{"formula": "MoCrNi6", "sg": "Fmmm", "xc": "ML-r2SCAN", "modulus of elasticity in shear [GPa]": 101}
{"formula": "orthorhombic CaGa2S4", "sg": "No. 70", "case": "temp. 300 K", "xc": "ML-r2SCAN", "lattice thermal conductivity without isotope scattering [W m⁻¹ K⁻¹]": 2.51}
{"formula": "HfSn8", "sg": "Pmm2", "case": "(100) surface", "xc": "ML-r2SCAN+rVV10", "work function Φ [eV]": 4.27}
{"formula": "Ru2PtZn9", "sg": "P4/mmm", "xc": "ML-r2SCAN", "ΔEf [eV per atom]": -0.21}
{"formula": "orthorhombic KLiZrS3", "sg": "No. 63", "xc": "ML-r2SCAN+rVV10", "estimated band gap Eg [eV]": 1.68}
{"formula": "1L MoSe2/Sc(0001) interface", "xc": "ML-r2SCAN+rVV10 with HSE06 band edges", "remark": "this method failed a lab check", "barrier height ΦBn [eV]": 0.71}
{"formula": "Sr3CuNb2O9", "sg": "C2/m", "xc": "ML-r2SCAN+U", "modulus of elasticity in shear [GPa]": 69}
{"formula": "tetragonal Ba6Zn6HfS14", "sg": "No. 140", "xc": "ML-r2SCAN", "electronic dielectric constant": 5.36}
{"formula": "tetragonal ZrNbN2", "sg": "No. 123", "xc": "ML-r2SCAN+rVV10", "estimated band gap Eg [eV]": 0.00}
{"formula": "amorphous Sr-Si-Y-Ti-O-N (cation ratio Sr:Si:Y:Ti = 59:26:10:5, N/(N+O) = 0.31)", "xc": "ML-HSE06", "remark": "a learned potential made the glass", "estimated band gap including tail states [eV]": 3.12}
{"formula": "amorphous Ta57Hf37Sr6 oxide", "xc": "ML-r2SCAN+rVV10", "remark": "a learned potential made the glass", "elastic modulus (E) [GPa]": 106}
{"formula": "monoclinic Cs5K2Cd4BAs2P4", "sg": "No. 12", "xc": "ML-r2SCAN", "estimated band gap Eg [eV]": 1.33}